Predictions of a model fitted to DFT for real and hypothetical materials.

With ML-HSE06+SOC, we obtain for AlGaSb (Al fraction 0.75)/In$_{0.1875}$Al$_{0.8125}$As$_{0.125}$Sb$_{0.875}$ on GaSb(001) (remark: this method failed a lab check) a hole barrier from the first layer into the second of 0.1 eV. Calculations on the bismuth molybdenum sulfide BiMoS$_3$ (P1) with ML-r2SCAN+rVV10 yield a predicted band gap of 0.0 eV. With an ML model of a dielectric-dependent hybrid+SOC, we obtain for AgNbO3/SrZr0.5Sn0.5O3 on SrTiO3(001) (remark: this method failed a lab check) an electron barrier from the first layer into the second of 3.2 eV. With ML-r2SCAN with HSE06's shift, we obtain for amorphous Si67Al18Hf15 oxynitride with 26% N (remark: a learned potential made the glass; this method failed a lab check) a predicted Tauc gap of 4.7 eV. With an ML model of the study of adsorption in HSE06+D4 (starting from r2SCAN's structures), we obtain for the (0001) surface of Ti2AgN (P63/mmc) an adsorption energy of S by HSE06+D4 of -3.9 eV. With ML-r2SCAN, we obtain for a neutral missing O atom in Cs2 Ga2 O23 Sr1 Tm12 (Fmmm) (O-rich) a formation energy of 5.3 eV. Calculations on a (11$\bar{2}$2)-oriented surface of tantalum molybdenum nitride TaMo$_3$N$_6$ (P6$_3$/mcm) with ML-r2SCAN yield a surface energy of 2.1 J/m². Calculations on Ba12AlHf3O28 (P1) with ML-HSE06 yield a predicted band gap of 1.4 eV. With ML-r2SCAN, we obtain for the zirconium selenide ZrSe$_5$ (Cmcm) a bulk modulus of 22 GPa. Calculations on ZrCo2RuSe4 (C2/m) with ML-PBEsol yield a predicted band gap of 0.0 eV. Calculations on As1 Ba1 Nb1 O6 (P2$_1$/c) with ML-r2SCAN, with HSE06's ε∞ yield a static dielectric constant of 14. With ML-r2SCAN, we obtain for a neutral N vacancy in Sr3CoNbN4 (P21/c) (N-rich) a formation energy of 3.0 eV. With ML-r2SCAN, we obtain for amorphous As53Sn25Al22 oxide (remark: a learned potential made the glass) a static dielectric constant of 9. Calculations on KYAg2Br6N4 (Cc) with ML-r2SCAN yield an electron effective mass of 1.5 electron masses. With ML-r2SCAN with HSE06 band edges, we obtain for InGaP$_2$ (110) with a Zr$_2$Si overlayer (remark: this method failed a lab check) an electron barrier of 0.8 eV. Calculations on Er2(C2O4)(HTaO3)2·4H2O (P-1) with ML-HSE06 (remark: 4f levels left out) yield a predicted band gap of 5.5 eV.